Estimated by a model fitted to DFT

surrogate HSE06 run on wurtzite GaN in P63mc, Ba on Ga's site next to C on N's site (remark: shallow levels aren't counted) finished: -1/-2 charge-state transition energy above the VBM = 2.51 eV
estimated HSE06 run on alpha-Al2O3 in R-3c, vacancy of O next to interstitial Co finished: fixed-charge binding energy (q = +5) = -1.79 eV
ML-estimated HSE06 run on rhombohedral perovskite LaAlO3, N on O's site next to Na on Al's site (remark: shallow levels aren't counted) finished: position of the -1/-2 level above the VBM = 2.08 eV
surrogate HSE06 run on diamond cubic Si in Fd-3m, first-neighbour pair formed by Pt occupying one Si site and Pd occupying one Si site finished: pair binding energy (Pd_Si(0) + Pt_Si(0) → Pd_Si–Pt_Si(0)) = 1.22 eV